Machine-learning estimates, not calculations

1. Heusler Co$_2$MnGe(100)/tetragonal Mo$_2$B(211) junction: estimated r2SCAN+rVV10 W$_{sep}$ 4.93 J m⁻²
2. monoclinic Pb$_2$O$_3$(10$\bar{1}$)/orthorhombic LaYO$_3$(100) junction: estimated r2SCAN+rVV10 W$_{sep}$ 1.92 J m⁻²
3. tetragonal VNi$_3$(101)/tetragonal Co$_2$B(101) junction: estimated r2SCAN+rVV10 W$_{sep}$ 5.49 J m⁻²
4. P63/mmc NiSb(0001) on P6/mmm SrPd5(10-10): estimated r2SCAN+rVV10 W$_{sep}$ 3.56 J m⁻²